{"formula": "RhInO2", "sg": "R-3m", "xc": "ML-r2SCAN", "transverse speed of sound [km s⁻¹]": 2.90}